Estimates for ideal, clean interfaces

| Crystal | Functional | Remark | Ideal work of separation (W_sep) [J m-2] |
|---|---|---|---|
| trigonal PtSe2(0001)/rhombohedral InF3(0001) | ML-r²SCAN+rVV10 | this method failed a lab check: work of separation | 0.19 |